Sc₂SrFeO₆ (space group P-3, No. 147) / ML-r2SCAN+U / log moment slope with log volume: 0.3
Ca₄CoSi₈ (space group Pmm2, No. 25) / ML-DFT-r2SCAN / log moment slope with log volume: 5.0
La₂Ta₆V₃Cu₄Au₂ (space group Cmc2₁, No. 36) / ML-DFT-r2SCAN / log moment slope with log volume: 6.0
Cu₃C₂Nb₂O₁₂ (space group C2/m, No. 12) / ML-DFT-r2SCAN / log moment slope with log volume: 0.1
NbVFe8Pt2 (space group R32) / ML-DFT-r2SCAN / log moment slope with log volume: 0.9
MgCuF4 (space group I41md) / ML-r2SCAN+U / log moment slope with log volume: 0.0
La₂Cu₃PtP₄ (space group P-4m2, No. 115) / ML-DFT-r2SCAN / log moment slope with log volume: 1.4
CeFeMg₃ (space group I4mm, No. 107) / ML-DFT-r2SCAN / log moment slope with log volume: 0.8
MnCoV2 (space group P4/mmm) / ML-DFT-r2SCAN / log moment slope with log volume: 2.2
Al2VF8 (space group C2/c) / ML-r2SCAN+U+rVV10 / log moment slope with log volume: 0.0
TiV₃Cr₂Te₈ (space group C2/m, No. 12) / ML-r2SCAN+rVV10 / log moment slope with log volume: 0.5
BaCe₂CuO₅ (space group Pnma, No. 62) / ML-r2SCAN+U / log moment slope with log volume: 0.2
Co4Al3Ge (space group Pmmm) / ML-DFT-r2SCAN / log moment slope with log volume: 2.1
Ba₃Mn₁₀Co₂MoP₆O₃₄ (space group P3m1, No. 156) / ML-r2SCAN+U / log moment slope with log volume: 0.1
Sc₃Mn₂IrSi₃ (space group Amm2, No. 38) / ML-DFT-r2SCAN / log moment slope with log volume: 0.9
Fe(BCl4)2 (space group C2/m) / ML-r2SCAN+U+rVV10 / log moment slope with log volume: 0.0
VAl6In (space group P4/mmm) / ML-DFT-r2SCAN / log moment slope with log volume: 4.0
Hf4NbAl6V (space group P3m1) / ML-DFT-r2SCAN / log moment slope with log volume: 2.4
Dy2CuHf4O12 (space group P-1) / ML-DFT-r2SCAN (remark: 4f moments left out) / log moment slope with log volume: 0.1
LaCu₃AlTc₃O₁₂ (space group P2₁/m, No. 11) / ML-r2SCAN+U / log moment slope with log volume: 0.4
MgZr₄Cu₃Ag₄Au₁₂ (space group I4mm, No. 107) / ML-DFT-r2SCAN / log moment slope with log volume: 1.7
MnRh₃ (space group Pm-3m, No. 221) / ML-DFT-r2SCAN / log moment slope with log volume: 0.8
IrMnFeS₄ (space group Imma, No. 74) / ML-r2SCAN+U / log moment slope with log volume: 0.7
MnNiTeO₆ (space group C2/c, No. 15) / ML-r2SCAN+U / log moment slope with log volume: 0.3